Machine-learning estimates, not calculations

- wurtzite AlN, complex of the Nb-on-Al substitution and the Mn_Al substitutional defect at nearest-neighbour separation: ML-predicted HSE06 stabilization energy of the pair in Mn_Al(0) + Nb_Al(+2) → Mn_Al–Nb_Al(+2) 0.21 eV
- CuAu-I ordered InGaAs2 (space group P-4m2), nearest-neighbor pair of a Nb_In substitution and Mg substituting for Ga, an ordered alloy: ML-predicted HSE06 defect-pair binding energy for Mg_Ga(-1) + Nb_In(0) → Mg_Ga–Nb_In(-1) 0.08 eV
- diamond, In_C substitutional defect as a nearest neighbour of a single Cr interstitial: ML-estimated HSE06 (remark: shallow levels aren't counted) 0/-1 charge-state transition energy above the VBM 4.78 eV
- θ-Al2O3 (space group C2/m), complex of substitutional Sn on the Al site and Ti occupying one Al site at nearest-neighbour separation: ML-estimated HSE06 defect-pair binding energy for Sn_Al(0) + Ti_Al(0) → Sn_Al–Ti_Al(0) 0.4 eV
- monoclinic ZrO2, Cd_Zr-Cl_O pair: ML-estimated HSE06 binding energy (positive if they attract) (Fermi level at mid-gap) 1.4 eV
- diamond cubic Si (space group Fd-3m), nearest-neighbor pair of a Na atom at an interstitial site and interstitial N: ML-HSE06 binding energy with the Fermi level at mid-gap 0.91 eV
- wurtzite GaN, Y replacing a Ga atom beside Mn at a Ga site: ML-predicted HSE06 (remark: shallow levels aren't counted) CBM-referenced depth of ε(0/-1) 1.44 eV
- zinc-blende ZnTe, Ti atom occupying a Zn site paired with substitutional Y on the Zn sublattice: surrogate HSE06 binding energy (positive if they attract) (Ti_Zn(+1) + Y_Zn(+1) → Ti_Zn–Y_Zn(+2)) -0.13 eV